Learned estimates of DFT results for known or invented materials (not calculations):

Q: What does ML-HSE06 give for CsLiPbS2 (C2/m)?
A: The predicted least direct gap is 2.69 eV.

Q: What does ML-r2SCAN+rVV10 give for C14H28CaN2O16S4 (P-1)?
A: The predicted least direct gap is 3.58 eV.

Q: What does ML-HSE06 give for Sn12H16Br6O10 (P-1)?
A: The predicted least direct gap is 3.02 eV.

Task: estimate the ML-r2SCAN result for Fe2Ge2O7 (Fd-3m).
Answer: predicted least direct gap 1.95 eV

Q: What does ML-r2SCAN+rVV10 give for Sr2TeS (P4/mmm)?
A: The predicted least direct gap is 2.20 eV.

Task: estimate the ML-r2SCANh result for Sr2HfZrTe2S4 (P2_1/c).
Answer: predicted least direct gap 1.11 eV

Q: What does ML-r2SCAN+rVV10 give for C5F6AgClSe4O6 (P-1)?
A: The predicted least direct gap is 2.12 eV.

Q: What does ML-r2SCAN+rVV10 give for C18H48Ge4Sn (R3)?
A: The predicted least direct gap is 4.54 eV.

Q: What does ML-HSE06 give for Ca2SmYMg2As2O12 (C2/c) (remark: 4f levels left out)?
A: The predicted least direct gap is 5.45 eV.

Q: What does ML-HSE06 give for FrCsP2OF10 (P-1)?
A: The predicted least direct gap is 8.04 eV.

Q: What does ML-r2SCAN+rVV10 give for C14H13Sr5O2S (P-1)?
A: The predicted least direct gap is 2.36 eV.

Q: What does ML-r2SCAN+rVV10 give for Ga9Bi5MoO24 (Pbcn)?
A: The predicted least direct gap is 2.60 eV.